Crystal & Symmetry & Method & Result \\
\hline
Sr2HBr2F & P1 & ML-r2SCAN+rVV10 & valence-band hole effective mass 5 m₀ \\
orthorhombic RbFe(HPO$_4$)F$_2$ & C222$_1$, orthorhombic & ML-r2SCAN+U & valence-band hole effective mass 8 m₀ \\
Zn2NiTeO6 & C2/c & ML-r2SCAN+U & valence-band hole effective mass 5 m₀ \\
monoclinic KAuBrF$_2$ & C2/m, monoclinic & ML-r2SCAN+rVV10 & valence-band hole effective mass 0.7 m₀ \\
orthorhombic SrTa$_2$N$_4$ & Cmcm, orthorhombic & ML-r2SCAN & valence-band hole effective mass 0.9 m₀ \\
Ga3Cu2AgI9Cl3 & P1 & ML-r2SCAN+rVV10 & valence-band hole effective mass 4 m₀ \\
Li6MgU3Tl6S13 & Cmc21 & ML-r2SCAN+rVV10 & valence-band hole effective mass 9 m₀ \\
C6H4P2O7 & P21 & ML-r2SCAN+rVV10 & valence-band hole effective mass 8 m₀ \\
monoclinic Ac$_4$Cu$_2$ZnMoO$_{12}$ & C2/m, monoclinic & ML-r2SCAN & valence-band hole effective mass 2.0 m₀ \\
ScAl2InCo4O12 & P-4m2 & ML-r2SCAN+U & valence-band hole effective mass 6 m₀ \\
triclinic Ca$_4$PuMn$_3$Br$_{18}$ & P1, triclinic & ML-r2SCAN+U+rVV10 & valence-band hole effective mass 7 m₀ \\
In2Ga4Bi3F27 & C2/m & ML-r2SCAN+U & valence-band hole effective mass 6 m₀ \\
rhombohedral CrGeSe$_3$ & R$\bar{3}$, rhombohedral & ML-r2SCAN+rVV10 & valence-band hole effective mass 1.4 m₀ \\
monoclinic N$_{18}$H$_6$O$_3$ & P2$_1$, monoclinic & ML-r2SCAN+rVV10 & valence-band hole effective mass 9 m₀ \\
orthorhombic SrPtO$_2$Cl & Cmcm, orthorhombic & ML-r2SCAN+U & valence-band hole effective mass 3 m₀ \\
H6C9N3F4 & P-1 & ML-r2SCAN+rVV10 & valence-band hole effective mass 7 m₀ \\
RbLiThSe3 & Cmcm & ML-r2SCAN+rVV10 & valence-band hole effective mass 1.8 m₀ \\
hexagonal RbAgPo & P6$_3$/mmc, hexagonal & ML-r2SCAN+rVV10 & valence-band hole effective mass 0.3 m₀ \\
monoclinic LiNp$_2$TlInGaCl$_{12}$ & P2/m, monoclinic & ML-r2SCAN+rVV10 & valence-band hole effective mass 13 m₀ \\
triclinic Ba$_2$CaZnS$_2$O$_2$ & P$\bar{1}$, triclinic & ML-r2SCAN & valence-band hole effective mass 1.5 m₀ \\
triclinic MgZnNiMnTh$_4$O$_{12}$ & P1, triclinic & ML-r2SCAN+U & valence-band hole effective mass 7 m₀ \\
orthorhombic CoPdTeI$_6$ & Pmc2$_1$, orthorhombic & ML-r2SCAN+U & valence-band hole effective mass 1.6 m₀ \\
hexagonal silver bromide & P6$_3$mc, hexagonal & an ML model of a calculation of effective masses (r2SCAN on HSE06's structure, without spin-orbit coupling) & direction-averaged hole mass 1.5 m₀ \\
trigonal zirconium tungstate & P$\bar{3}$m1, trigonal & ML-r2SCAN & valence-band hole effective mass 4 m₀ \\